Surrogate-model predictions for possibly hypothetical materials (not calculations)

[ML-r2SCAN shifted to the HSE06 gap] Ac₃MnF₆ in P31m, no. 157: refractive index at 589 nm (E ⊥ c) = 2.05
[ML-r2SCAN+rVV10 shifted to the HSE06 gap] LaGdH₂Br₄ in P-6m2, no. 187: refractive index at 589 nm (E ⊥ c) = 2.06
[ML-r2SCAN shifted to the HSE06 gap + spin-orbit coupling] AcGa₂Ag₂At₁₁ in I-4, no. 82: refractive index at 589 nm (E ⊥ c) = 2.79
[ML-r2SCAN+rVV10 shifted to the HSE06 gap] O3H3Br2Cu2N3 in P63mc: refractive index at 589 nm (E ⊥ c) = 2.10
[ML-r2SCAN+rVV10 shifted to the HSE06 gap] Sr₄SiAs₄ in P4₂/nmc, no. 137: refractive index at 589 nm (E ⊥ c) = 3.44
[ML-r2SCAN+rVV10 shifted to the HSE06 gap] BaSr₃Mg₄S₈ in P6₃/mmc, no. 194: refractive index at 589 nm (E ⊥ c) = 2.18
[ML-r2SCAN shifted to the HSE06 gap + spin-orbit coupling] Rb₅KBi₂ in R-3m, no. 166: refractive index at 589 nm (E ⊥ c) = 2.31
[ML-r2SCAN+U shifted to the HSE06 gap] Sr₃Ag(BrO₃)₃ in R-3, no. 148: refractive index at 589 nm (E ⊥ c) = 1.89